Learned estimates of DFT results for known or invented materials (not simulated directly).

When the junction between ZnSe$_{1-x}$Te$_{x}$ (x = 0.125) and GaAs$_{1-x}$Sb$_{x}$ (x = 0.3125), strained to GaAs$_{0.375}$Sb$_{0.625}$ (110) is calculated with ML-HSE06 + SOC (remark: this method failed a lab check), the hole barrier from the first layer into the second is -1.00 eV. When the junction between Al$_{x}$Ga$_{1-x}$As (x = 0.75) and In$_{x}$Ga$_{1-x}$P (x = 0.8125), strained to GaSb (110) is calculated with ML-HSE06 + SOC (remark: this method failed a lab check), the hole barrier from the first layer into the second is 0.12 eV. When the junction between Al$_{0.75}$Ga$_{0.25}$As$_{0.875}$Sb$_{0.125}$ and GaAs, strained to GaAs (001) is calculated with ML-HSE06 + SOC (remark: this method failed a lab check), the hole barrier from the first layer into the second is -0.17 eV. We ran ML-HSE06 + SOC on the junction between In$_{x}$Ga$_{1-x}$Sb (x = 0.25) and InAs, strained to InP (001) (remark: this method failed a lab check) and found that its hole barrier from the first layer into the second is 0.82 eV.